Predictions of a model fitted to DFT:

Formula; Symmetry; System; Method; Remark; Result
RaGe(AsO₄)₂; #12; -; ML-r2SCAN; -; electronic dielectric permittivity εel (r2SCAN meta-GGA) 3.09
CaIn₂S₄; #66; La-on-Ca substitution, growth conditions most conducive to defect formation; ML-r²SCAN with HSE06 band edges; further charges may be stable; energy of defect formation with the Fermi level at the gap centre -0.34 eV
amorphous Si76B24 oxynitride with 22% N; -; -; ML-r2SCAN; a learned potential made the glass; static dielectric constant ε0 4.40
monoclinic SrSiO₃(111̄) covered by tetragonal TiAl(101); -; -; ML-r²SCAN+rVV10 with HSE06 band edges; this method failed a lab check; n-type Schottky barrier height 1.48 eV
KBeZn₆P₉; #18; Zn vacancy defect; ML-HSE06; further charges may be stable; (-1/0) acceptor level above the valence band 0.28 eV
amorphous La68Ta23Na9 oxide; -; -; ML-r²SCAN with HSE06's shift; "a learned potential made the glass; this method failed a lab check"; predicted Tauc gap energy ET 5.07 eV
amorphous Te₃Se₉₇ (at.%); -; -; ML-r2SCAN; a learned potential made the glass; static dielectric constant ε0 8.8
MgNiTe₂; #123; -; ML-HSE06; -; predicted energy gap 0.00 eV